Within ML-r²SCAN+rVV10, BaB38N38 (P-1) is found to have an estimated band gap of 1.9 eV.